Neural-network predictions for real and hypothetical materials (not first-principles results):

formula, symmetry, theory, result
LuNb6Ge6, Amm2, ML-r2SCAN, elastic tensor component C66 112.8 GPa
Co6Ir4Zn2Ga7Al, C2/m, ML-PBEsol, modulus of the electron spin polarization P(EF) 0.7 %